Estimated by a model fitted to DFT

crystal; method; remark; work of separation [J/m²]
orthorhombic Mo₂C(010) on orthorhombic SrSn(010); surrogate r²SCAN+rVV10; -; 2.09
I41md TaP(103) on Pm-3m HfRu(110); surrogate r²SCAN+rVV10; -; 3.74
hexagonal Nd(0001) on cubic BaS(100); surrogate r²SCAN+rVV10; this method failed a lab check: work of separation; 0.81
Fm-3m NbN(100) on Fm-3m MgSe(100); surrogate r²SCAN+rVV10; this method failed a lab check: work of separation; 0.73
Ag(111) in contact with SiC(101̄0) (4H type); surrogate r²SCAN+rVV10; this method failed its lab check; 2.09
orthorhombic Ni₂Si(001) on tetragonal Hf₃Ge₂(110); surrogate r²SCAN+rVV10; -; 4.69
Im-3m Na(111) on Pm-3m ScPt(111); surrogate r²SCAN+rVV10; -; 1.48
orthorhombic IrGe(011) on orthorhombic CrB(010); surrogate r²SCAN+rVV10; -; 3.58
orthorhombic Mo₂C(101) on hexagonal Ti₂InN(101̄0); surrogate r²SCAN+rVV10; -; 2.52
trigonal TiS₂(0001) on cubic Rb₂S(111); surrogate r²SCAN+rVV10; -; 0.35
monoclinic CoGe(001) on orthorhombic BaI₂(101); surrogate r²SCAN+rVV10; this method failed a lab check: work of separation; 0.83
cubic TmMg(100) on orthorhombic Si₂N₂O(110); surrogate r²SCAN+rVV10; this method failed a lab check: work of separation; 2.91